1. Ni3Nb (space group Fm-3m): ML-PBEsol crystal density 9.3 g/cm3